Surrogate-model predictions

| crystal | symmetry | system | method | remark | result |
|---|---|---|---|---|---|
| RhAlO3 | P-1 | (010) surface | ML-r²SCAN | - | surface energy 1.8 J/m2 |
| hexagonal WN(0001) on top of triclinic Fe₃Al₂Si₃(001) | - | - | ML-r²SCAN+rVV10 with HSE06 band edges | this method failed a lab check | electron barrier 0.8 eV |